Pd$_{2}$Si(10$\bar{1}$0) on cubic C(111), fit 2 by ML-r2SCAN+rVV10 with HSE06 band edges (remark: this method failed a lab check) => Schottky barrier to the conduction band 4.36 eV
Cl1 Na4 O12 Sc3 Si3 in P$\bar{4}$3n by ML-r²SCAN (remark: without LO-TO splitting) => ω$_{max}$(Γ) 1017 cm^-1
CsTlSiSe3 in P-1 by ML-r²SCAN => high-frequency dielectric constant ε$_{∞}$ (r2SCAN) 4.96
Cu2Ga2Te3O in C2 by ML-r²SCAN => G 27.2 GPa
CoCu2Ni in P-62m by ML-r2SCAN, quasi-harmonic to first order => r²SCAN orientation-averaged coefficient of linear thermal expansion at 300 K 13.5 10⁻⁶/K
F5 H12 N1 Nb1 O4 Si12 in P$\bar{1}$ by ML-r2SCAN+rVV10 => estimated energy band gap 1.12 eV
amorphous Co36K42B22 by ML-r²SCAN (remark: a learned potential made the glass) => per-atom formation energy -0.04 eV atom⁻¹
CuZn2GaSe4 in I-42m by ML-r²SCAN => high-frequency dielectric constant ε$_{∞}$ (r2SCAN) 7.65
Cl1 H3 Li4 O3 in P2$_{1}$/m by ML-HSE => ε$_{inf}$ 2.17
Ti3NbIn2Te2 in P3m1, (10-11) surface by ML-r²SCAN => surface energy per unit area 0.94 J/m2
Pa1 Pd3 Te1(001) surface in Pmmm by an ML model of the study of adsorption in HSE06+D4 (starting from r2SCAN's structures) => HSE06+D4 adsorption energy of hydrogen -0.34 eV
MnAl10Co4 in R-3m by ML-r²SCAN => direction-averaged coefficient of linear thermal expansion (CLTE) at 300 K 10.4 10⁻⁶/K
bilayer AgBiAs$_{2}$S$_{6}$ (space group 148) by ML-r2SCAN+rVV10 (remark: this method failed a lab check) => work of adhesion (W$_{ad}$) 0.310 J/m2
Sb(0001) on ZrS$_{2}$(0001) by ML-r2SCAN+rVV10 with HSE06 band edges (remark: this method failed a lab check) => Schottky barrier to the conduction band 0.23 eV
As3 Na1 Ni2 O10 in P2$_{1}$/m by ML-r2SCAN+U => bulk modulus 84 GPa
Ge7 Mn1 O32 V8 in Fmm2 by ML-r2SCAN+U+rVV10 => electron band mass 5.4 m0
Ge1 Li2 Mg1 Se4 in I2$_{1}$3 by ML-r²SCAN (remark: without LO-TO splitting) => ω$_{max}$(Γ) 347 cm^-1
Ru(0001) coating on TiSi-terminated Ti$_{5}$Si$_{3}$(10$\bar{1}$1) (Mn5Si3 type) by ML-r2SCAN+rVV10 (remark: this method failed a lab check) => separation work 4.56 J/m2
glassy C$_{0.58}$B$_{0.24}$N$_{0.18}$ (2.769 g/cm3) by ML-r2SCAN+rVV10 (remark: a learned potential made the glass) => elastic modulus 423 GPa
Ge1 Pb2 S3 in C2/m by ML-r2SCAN+rVV10 (remark: without LO-TO splitting) => ω$_{max}$(Γ) 248 cm^-1
P1 Th2 in R$\bar{3}$m by ML-GGA-PBEsol => bulk modulus 76 GPa
glassy Al$_{0.86}$Ti$_{0.1}$La$_{0.04}$O$_{1.55}$ by ML-r2SCAN with HSE06's shift (remark: a learned potential made the glass; this method failed a lab check) => estimated optical band gap E$_{g}$ from the Tauc plot 4.45 eV
two-layer GeSb$_{2}$Te$_{4}$ by ML-r2SCAN+rVV10 (remark: this method failed a lab check) => work of adhesion (W$_{ad}$) 0.328 J/m2
ordered Hg$_{0.5}$Cd$_{0.5}$Te(112) surface in P$\bar{4}$m2, from the bulk band edges by ML-HSE => ionisation energy 5.48 eV
glassy carbon-hydrogen (94 at.% C and 6 at.% H, 2.452 g/cm3) by ML-r2SCAN+rVV10 (remark: a learned potential made the glass) => elastic modulus 345 GPa
Nb2Co2AlBi in I-42d, Be on Al's site, in the growth that favours it most by ML-r2SCAN+rVV10 with HSE06 band edges (remark: further charges may be stable) => E$_{form}$ (E$_{F}$ at midgap) 1.59 eV
In$_{0.0625}$Al$_{0.75}$Ga$_{0.1875}$Sb–In$_{0.3125}$Al$_{0.6875}$As$_{0.8125}$P$_{0.1875}$ heterointerface, pseudomorphic on InP(001) by ML-HSE06 + spin-orbit coupling (remark: this method failed a lab check) => ΔE$_{v}$ (In$_{0.0625}$Al$_{0.75}$Ga$_{0.1875}$Sb relative to In$_{0.3125}$Al$_{0.6875}$As$_{0.8125}$P$_{0.1875}$) 0.93 eV
Au3 Mg1 Ni2 Pd2 Zn3 in P6/mmm by ML-r²SCAN => formation enthalpy -0.30 eV atom⁻¹
ordered Mg$_{0.75}$Zn$_{0.25}$O(01$\bar{1}$5) surface in R$\bar{3}$m, from the bulk band edges by ML-r²SCAN => ionisation energy 5.19 eV
Ba1 Ge1 Ni1 in Pnma by ML-GGA-PBEsol => ρ(300 K) 129 μΩ·cm
BP(001) contacted by ScGa by ML-r²SCAN => interface energy 0.38 J/m2
Ga2 Rh3 Tl4 in P$\bar{3}$m1 by ML-r2SCAN, quasi-harmonic to first order => r²SCAN orientation-averaged coefficient of linear thermal expansion at 300 K 20.5 10⁻⁶/K